Estimated by a model fitted to DFT

- LaSe (100) [Fm-3m] on a Ba2In2O5 (100) [Ima2] substrate: ML-estimated r2SCAN+rVV10 (remark: this method failed a lab check: work of separation) work of separation 3 J/m²
- Pb(111) on CaZrO3(001) (orthorhombic perovskite structure): ML-estimated r2SCAN+rVV10 (remark: this method failed a lab check: a work of adhesion's change between two substrates) work of separation 0.5 J/m²
- Cu2CdGeTe4 (001) [I-42m] on a CsBr (110) [Pm-3m] substrate: ML-estimated r2SCAN+rVV10 work of separation 0.4 J/m²
- PdSi (111) [Pnma] on a Ho (10-11) [P6_3/mmc] substrate: ML-estimated r2SCAN+rVV10 work of separation 3.6 J/m²
- Ti2AlN (0001) [P6_3/mmc] on a Rh (110) [Fm-3m] substrate: ML-estimated r2SCAN+rVV10 work of separation 6 J/m²
- Pm-3m NbRh3(100) on Pnma AlO2H(100): ML-estimated r2SCAN+rVV10 (remark: this method failed a lab check: work of separation) work of separation 0.7 J/m²
- RuAl (100) [Pm-3m] on a Sb2Te3 (0001) [R-3m] substrate: ML-estimated r2SCAN+rVV10 (remark: this method failed a lab check: work of separation) work of separation 3 J/m²
- V3Ge (110) [Pm-3n] on a ZrOS (110) [P2_13] substrate: ML-estimated r2SCAN+rVV10 (remark: this method failed a lab check: work of separation) work of separation 2.7 J/m²
- ScS (100) [Fm-3m] on a CaHI (001) [P4/nmm] substrate: ML-estimated r2SCAN+rVV10 (remark: this method failed a lab check: work of separation) work of separation 0.2 J/m²
- HoRh (100) [Pm-3m] on a NiB (111) [Cmcm] substrate: ML-estimated r2SCAN+rVV10 work of separation 3.9 J/m²
- NiAs (10-10) [P6_3/mmc] on a CuGaS2 (110) [I-42d] substrate: ML-estimated r2SCAN+rVV10 (remark: this method failed a lab check: work of separation) work of separation 1.2 J/m²
- TaTe2 (20-1) [C2/m] on a FeNi (100) [P4/mmm] substrate: ML-estimated r2SCAN+rVV10 work of separation 1.4 J/m²
- C (0001) [P6_3/mmc] on a ZrO2 (100) [Pca2_1] substrate: ML-estimated r2SCAN+rVV10 (remark: this method failed a lab check: work of separation) work of separation 0.4 J/m²
- Pd7Se4 (010) [P2_12_12] on a Sr4As2O (001) [I4/mmm] substrate: ML-estimated r2SCAN+rVV10 (remark: this method failed a lab check: work of separation) work of separation 1.8 J/m²
- CuPd (110) on top of HfC (001) (rock salt structure): ML-estimated r2SCAN+rVV10 (remark: this method has passed no lab check, and failed one on pairs that react) work of separation 2.8 J/m²
- TbTe (100) [Fm-3m] on a Ta3B2 (110) [P4/mbm] substrate: ML-estimated r2SCAN+rVV10 work of separation 2.2 J/m²
- Nb (110) [Im-3m] on a Ta2B (001) [I4/mcm] substrate: ML-estimated r2SCAN+rVV10 work of separation 5 J/m²
- NbAu2 (11-20) [P6/mmm] on a MnPt (001) [P4/mmm] substrate: ML-estimated r2SCAN+rVV10 work of separation 3.8 J/m²
- LaPd3 (110) [Pm-3m] on a CuAlO2 (01-12) [R-3m] substrate: ML-estimated r2SCAN+rVV10 (remark: this method failed a lab check: work of separation) work of separation 1.7 J/m²
- V5Si3 (110) [I4/mcm] on a TbNiSb (110) [F-43m] substrate: ML-estimated r2SCAN+rVV10 (remark: this method failed a lab check: work of separation) work of separation 2.9 J/m²
- Mg3Nb6O11 (10-10) [P-3m1] on a RuAl2 (111) [Fddd] substrate: ML-estimated r2SCAN+rVV10 work of separation 2.4 J/m²
- YOF (0001) [R-3m] on a MgGeP2 (110) [I-42d] substrate: ML-estimated r2SCAN+rVV10 work of separation 0.4 J/m²
- Pm-3m TaIr3(100) on Cm InGa3N4(010) [wurtzite (11-20)]: ML-estimated r2SCAN+rVV10 (remark: this method failed a lab check: work of separation) work of separation 4.5 J/m²
- LiGa (111) [Fd-3m] on a MgB2 (10-11) [P6/mmm] substrate: ML-estimated r2SCAN+rVV10 work of separation 1.4 J/m²